Estimates, from a fitted model

For each compound: ML-estimated band-gap energy [eV]; ML-estimated average volume per atom [Å³/atom]; ML-estimated formation enthalpy [eV/atom]; ML-estimated highest zone-center phonon frequency [cm⁻¹]; ML-estimated Debye temperature Θ_D [kelvins]
SrBS₄Pb: 2.54 23 -1.1 871 211
K₀.₉₄Rb₀.₀₆YP₂Se₆: 2.22 27 -0.9 460 171
WSc₂Sr₃O₉: 3.64 13.0 -3.3 842 472
CaGa₁.₉₄In₀.₀₆Se₄: 2.75 25 -1.2 293 227
Ba0.86Ca0.14Fe2As2: 0.25 20 -0.63 276 292
SnNaAsSe₄ (Pnnm, #58): 1.66 28 -0.52 277 168
Ba2IrNbO6: 2.01 13.4 -2.6 792 403
Cs0.736Rb0.184Co2.07S4: 0.92 22 -0.69 452 243
Ge₀.₄Si₀.₆O₂: 7.09 12.7 -2.7 1105 480
Cs2SnAs2S6: 2.05 29 -0.72 393 175
Cs₂.₈₈K₀.₁₂SmSb₂S₈: 2.22 32 -1.1 423 163
Al₀.₈B₀.₂As: 1.93 21 -0.42 590 402
Ag₀.₈Li₀.₂VO₃: 2.12 13.0 -1.9 957 310
Sr₂GeTe₄: 0.93 34 -1.1 231 160
WCr₂Sr₃O₉: 1.88 12.0 -2.8 812 499
MgNaBr₃F₆: 3.30 17.6 -1.9 549 218
Zr0.75Ge2.25Bi3O10.5: 3.79 14.8 -1.9 880 328
SrBSe₃: 2.41 24 -1.1 793 199
CsCu₀.₇Na₀.₃ZrS₃: 1.52 25 -1.5 381 238
Hg0.92Zn0.08Te: 0.14 33 -0.18 161 141
Mn₀.₇₇Cd₀.₂₃O: 2.55 11.6 -1.8 407 426
Ga₂Si₀.₃Ge₀.₇PbSe₆: 2.03 26 -0.59 415 190
LaNaK₂Br₆: 5.15 35 -2.1 194 152
Cu₆Co₆Nd₃O₂₃: 0.39 10.4 -1.5 649 462